Approximate values from a learned model:

[ML-r2SCAN+rVV10] Sr6TeSe2S3 (space group C2/m): band gap pressure coefficient = -53 meV/GPa
[ML-DFT-r2SCAN] TlCu(SeO4)(OH) (space group P2_1/m, monoclinic): band gap pressure coefficient = -29 meV/GPa
[ML-DFT-r2SCAN] MgZn3O4 (space group Pmmm): band gap pressure coefficient = 28 meV/GPa
[ML-DFT-r2SCAN] ZrGeF6 (space group Cmme, orthorhombic): band gap pressure coefficient = -53 meV/GPa
[ML-DFT-r2SCAN] MnSiGe3N6 (space group Cmcm, orthorhombic): band gap pressure coefficient = 6 meV/GPa
[ML-r2SCAN+U] KGeWO5 (space group C2/c): band gap pressure coefficient = 0 meV/GPa
[ML-DFT-r2SCAN] Zn2CaF6 (space group Immm, orthorhombic): band gap pressure coefficient = 27 meV/GPa
[ML-r2SCAN+U] CsRbV2FeBr2O6 (space group P3m1, trigonal): band gap pressure coefficient = -26 meV/GPa